Calculated results with some random noise added

compound; space group; case; theory; remark; result
ZrSiO4; I41/amd; vacancy-mediated N diffusion, zircon-type, on O's site, paired with a vacancy of O, charge +1; approximate r2SCAN; "In r2SCAN a form with the empty site further from the guest, or the host further rearranged, lies up to 0.5 eV below the lowest compact form; The r2SCAN search in 96 sites also met a path whose top is at only about 1.8 eV"; long-range migration barrier (along [1 0 0]) 2.54 eV
Si3N4; P63/m; O on interstitial sites [0], β-phase; approximate r2SCAN; -; activation energy for migration (along [0 0 1]) 1.01 eV
HfO2; P21/c; Sn in interstitial configuration [+4], monoclinic; approximate HSE06; -; long-range migration barrier (within the (-1 0 2) plane) 2.75 eV
ZnO; P63mc; Ge_i carrying total charge +2, wurtzite; approximate r2SCAN; In r2SCAN a form with the displaced host atom further from the guest, or the host further rearranged, lies up to 0.3 eV below the lowest compact form; migration barrier (within the (0 0 1) plane) 0.43 eV